Estimates for ideal, clean interfaces

At the surrogate r²SCAN+rVV10 level, R3c BiAlO3(11-20) on R3m GeTe(11-20) shows an ideal work of separation (W<sub>sep</sub>) of 0.9 J m-2. At the surrogate r²SCAN+rVV10 level, orthorhombic OsP<sub>2</sub>(101) grown on orthorhombic SrSnO<sub>3</sub>(101) shows an ideal work of separation (W<sub>sep</sub>) of 2 J m-2.